Approximate values: calculated results with some random noise added.

If approximate DFT-HSE06 is used for Ga- or In-site Mn at the In0.25Ga0.75N-on-GaN(0001) interface (2.85×10¹⁴ per cm²) (remark: a nearly equal site gives another shift), the resulting shift of the band offsets (In0.25Ga0.75N less GaN) is about 0.16 eV.
For the free energy of segregation to grain boundaries for the Ru host with Hg solute at T = 600 K, the approximate DFT-r2SCAN value is about -0.88 eV.
In approximate DFT-HSE06, the binding energy (positive if they attract) (between neutral defects) associated with interstitial O next to interstitial O in diamond-cubic Ge (Fd-3m) is 0.5 eV.
Note that the approximate r2SCAN with HSE06 band edges hole barrier for Mg/O-terminated diamond(110) (remark: this method failed its lab check) is about 1.32 eV.
In this work, the upper bound on the migration barrier (in all three dimensions) for H_i diffusion in rhombohedral LaAlO3 (charge state -1) at the approximate DFT-r2SCAN level is about 1.09 eV.
The electron barrier from the lower sheet into the upper that approximate r2SCAN+rVV10 with HSE06 band edges assigns to a vertical Mo0.75W0.25Te2/PbI2 heterostructure of monolayers is 0.22 eV.
Next is HfO2 with a Pb3Zn metal gate (remark: a learned potential made the glass), where approximate DFT-r2SCAN puts the unrelaxed work of separation at 0.11 J/m².
The approximate r2SCAN with hybrid band edges prediction for the hole barrier of Nd0.9Al0.1O1.5/GaN (remark: a learned potential made the glass; 4f levels left out) is 0.23 eV.
Within the approximate DFT-HSE06 approximation, the binding energy (positive if they attract) (between neutral defects) for the complex formed by a Hf dopant on an Al site and a Hf dopant on an Al site (Hf_Al–Hf_Al) in theta-Al2O3 takes the value about 0.97 eV.
Property: electron barrier from the lower sheet into the upper; system: a vertical SnSe2/HfS2 heterostructure of monolayers; approximate r2SCAN+rVV10 with HSE06 band edges value: about -0.03 eV.
When SiO2 with a Zr3Hf metal gate (remark: a learned potential made the glass) is treated with approximate DFT-r2SCAN, the unrelaxed work of separation is about 3.05 J/m².
We report the approximate DFT-HSE06 binding energy (positive if they attract) (between neutral defects) for the complex formed by interstitial C and a substitutional Sn impurity (C_i–Sn_C) in diamond (C) (remark: Sn_C–C_i(0) may not be converged) as about 1.78 eV.
For the hole barrier from the first layer into the second of the interface of In0.3125Al0.1875Ga0.5Sb with In0.1875Al0.8125As0.125Sb0.875, strained to GaSb (001), approximate HSE06+SOC yields about 0.39 eV.
[approximate DFT-r2SCAN] The solute-vacancy binding energy (positive if they attract) for diffusion of the Ge_W-v_W complex in bcc W is about 0.59 eV.
